Q: What does ML-r2SCAN give for ScSr6 in P-1?
A: The net magnetic moment μ is 0.004 Bohr magnetons per atom.